Machine-learning estimates for materials that may not exist (not calculations).

crystal & space group & case & theory & remark & result \\
\hline
GaAs0.875Sb0.125/In0.3125Ga0.6875As0.5625P0.4375 on Al0.25Ga0.75As(110) & - & - & ML-HSE06 with spin–orbit coupling & - & estimated E$_{g}$(second layer) 1.39 eV \\
trigonal Mg$_{2}$CaCl$_{6}$ & P$\bar{3}$1m, no. 162 & - & ML-r²SCAN+rVV10 & - & DOS effective mass m$_{d}$* of the conduction band 0.64 m0 \\
tetragonal KInWS$_{4}$ & I$\bar{4}$, no. 82 & at a temperature of 300 K & ML-r²SCAN+rVV10 & - & lattice thermal conductivity at a crystallite size of 100 nm 0.57 W m⁻¹ K⁻¹ \\
cubic PbSnBi$_{2}$ & Fm$\bar{3}$m, no. 225 & - & ML-r²SCAN+rVV10 & - & interband part of Im ε(ω) at a photon energy of 1 eV 44.7 \\
KCoPt2O6 & P-31m & - & ML-r²SCAN+U & - & minimum lattice thermal conductivity κ$_{min}$ 0.820 W m⁻¹ K⁻¹ \\
trigonal Rb$_{3}$NaMo$_{2}$O$_{8}$ & P$\bar{3}$m1, no. 164 & - & ML-r2SCAN & - & energy separation between the two highest valence bands 0.002 eV \\
triclinic CoRh$_{7}$Pt$_{4}$ & P$\bar{1}$, no. 2 & - & ML-r2SCAN & - & E$_{coh}$ 5.50 eV per atom \\
MgSnTeO6 & P42nm & at 300 K & ML-r2SCAN & - & κ$_{L}$ along c 24.7 W m⁻¹ K⁻¹ \\
LiNpCl5 & C2/c & - & ML-r²SCAN+rVV10 & - & DOS effective mass m$_{d}$* of the conduction band 11.9 m0 \\
LiCl(110)–Re(0001) interface & - & - & ML-r²SCAN+rVV10 & this method failed a lab check & Young contact angle θ$_{Y}$ 143 deg \\
trigonal CaZn$_{5}$Bi$_{4}$ & P$\bar{3}$m1, no. 164 & - & ML-r²SCAN+rVV10 & - & net magnetic moment μ 0.000 μ_B/atom \\
MgPb2O3 & Pnma & - & ML-r2SCAN & - & electron Fröhlich parameter α$_{e}$ 1.32 \\
orthorhombic Rb$_{5}$NbO$_{4}$F$_{2}$ & Ibam, no. 72 & - & ML-r²SCAN+rVV10 shifted to the HSE06 gap & - & direct absorption onset at α = 10 μm⁻¹ 6.30 eV \\
tetragonal Rb$_{2}$CaCdAg$_{2}$F$_{8}$ & P4$_{2}$/m, no. 84 & - & ML-r2SCAN & - & band gap pressure coefficient -7 meV/GPa \\
hexagonal LiIO$_{4}$·3H$_{2}$O & P6$_{3}$mc, no. 186 & - & ML-r²SCAN+rVV10 & - & estimated band gap volume deformation potential -0.18 eV \\
CaB2O4 & Cccm & - & ML-r2SCAN & - & electron Fröhlich parameter α$_{e}$ 2.73 \\
Cs2Zn2RhSb3O12 & P-4 & - & ML-r2SCAN & - & density 5.59 g/cm³ \\
Sr5Co5O14 & C2 & - & ML-r²SCAN+U & - & estimated a$_{V}$ (lowest direct gap) 1.67 eV \\
orthorhombic Mg$_{3}$V$_{4}$Cr$_{2}$B$_{4}$Te$_{4}$ & Amm2, no. 38 & - & ML-r2SCAN & - & elastic constant C$_{44}$ 47.5 GPa \\
monoclinic Mn$_{2}$FeVO$_{6}$ & Cc, no. 9 & - & ML-r²SCAN+U & - & highest zone-center longitudinal optical phonon frequency 770 1/cm \\
P6$_{3}$/mcm Sc$_{5}$Si$_{3}$(10$\bar{1}$0) on top of Fm$\bar{3}$m HfO$_{2}$(111) & - & - & ML-r²SCAN+rVV10 with HSE06 band edges & this method failed a lab check & hole injection barrier 4.41 eV \\
monoclinic Rb$_{2}$La$_{2}$CeS$_{6}$ & C2/m, no. 12 & - & ML-r²SCAN+rVV10 shifted to the HSE06 gap & - & double refraction for 589 nm light 0.29 \\
film of Fm$\bar{3}$m TiN(100) on P$\bar{4}$m2 InGaSb$_{2}$(100) [zincblende (110)] & - & - & ML-r²SCAN+rVV10 & - & minimum distance across the interface d$_{min}$ 2.92 angstrom \\
monoclinic Ca$_{3}$In$_{2}$P$_{4}$ & C2/m, no. 12 & - & ML-r2SCAN & - & K 48 GPa \\